* Li4CoH5 (I4/m), H vacancy: ML-r2SCAN with HSE06 band edges (remark: further charges may be stable) (0/+1) defect level above the top of the valence band 0.76 eV
* Y3GaS6 (Cmc21), Sn substituting for Ga (Sn_Ga): ML-HSE06 (remark: further charges may be stable) (0/+1) defect level above the top of the valence band 2.08 eV
* BaYCuTe3 (Cmcm), Mg substituting for Cu (Mg_Cu): ML-HSE06 (remark: further charges may be stable) (0/+1) defect level above the top of the valence band 1.11 eV
* C32H28F6Br8O4Mg (P-1), F vacancy: ML-r2SCAN+rVV10 with HSE06 band edges (remark: further charges may be stable) (0/+1) defect level above the top of the valence band 0.96 eV
* α-gallium fluoride, H interstitial (H_i): ML-HSE06 (remark: further charges may be stable) (0/+1) defect level above the top of the valence band 6.59 eV
* potassium tellurite (P21/c), Pd substituting for Te (Pd_Te): ML-r2SCAN+rVV10 with HSE06 band edges (remark: further charges may be stable) (0/+1) defect level above the top of the valence band 1.23 eV
* molybdenum sulfide selenide (P-3m1), Cl substituting for Se (Cl_Se): ML-HSE06 (remark: further charges may be stable) (0/+1) defect level above the top of the valence band 0.87 eV
* Sr2YSbO6 (Pna21), C substituting for O (C_O): ML-HSE06 (remark: further charges may be stable) (0/+1) defect level above the top of the valence band 3.24 eV